tetragonal silver gold telluride (Ag5AuTe4) (I4/m, #87), (103) facet
functional: ML-RPBE
adsorption energy of N by RPBE: 2.1 eV

cubic intermetallic ScHfCoZn (F-43m, #216)
functional: ML-DFT (r2SCAN)
formation energy: -0.3 eV/atom

triclinic copper indium aluminum fluoride (CuIn5Al4F30) (P-1, #2)
functional: ML-r2SCAN+rVV10
remark: without LO-TO splitting
highest zone-center phonon frequency: 713 cm-1

CuGa2RhS5 (Pc), Cu on Ga's site
functional: ML-hybrid DFT (HSE06)
remark: further charges may be stable
transition level above valence band (0/-1): 0.3 eV

tetragonal intermetallic Sc5Co4Ir (P4/mmm, #123)
functional: ML-DFT (r2SCAN)
bulk modulus: 113 GPa

orthorhombic erbium tungsten oxide (ErWO3) (Pcca, #54)
functional: ML-r2SCAN+U
remark: without LO-TO splitting
highest zone-center phonon frequency: 731 cm-1

Cs2Zn3Ge2S8 (P-1)
functional: ML-r2SCAN and r2SCAN+rVV10
electronic permittivity: 4.3

monoclinic thallium indium fluoride (TlInF4) (C2/c, #15), (100) facet
functional: ML-DFT (r2SCAN)
ionization energy: 6.3 eV

HoZn2C2 (P4/mbm)
functional: ML-r2SCAN, quasi-harmonic to first order
mean linear thermal expansion at 300 K by r2SCAN: 11 10⁻⁶/K

IrTe2/AlGaAs2(001)
functional: ML-DFT (r2SCAN)
interface energy: 0.7 J/m²

CaZr0.5Hf0.5O3/BaZrO3 on SrZrO3(001)
functional: an ML model of a dielectric-dependent hybrid with spin–orbit coupling
remark: this method failed a lab check
hole barrier from the first layer into the second: 0.0 eV

Au in Cu at 700 K
functional: ML-DFT (r2SCAN)
free energy of segregation to grain boundaries: -0.3 eV

orthorhombic ScGeO2(BO3) (Pnma, #62)
functional: ML-DFT (r2SCAN)
estimated band gap: 4.7 eV

Nd2NiO4 (C2/m), (100) surface, from the bulk band edges
functional: ML-hybrid DFT (HSE06)
remark: 4f levels left out
ionization energy: 5.9 eV

a-Al0.1Ge0.3Te0.6
functional: ML-r2SCAN with HSE06's shift
remark: a learned potential made the glass; this method failed a lab check
estimated Tauc gap: 0.6 eV

monoclinic Cs6Ce4Sc2Bi2Te15 (P2_1, #4)
functional: ML-r2SCAN+rVV10
estimated band gap: 0.7 eV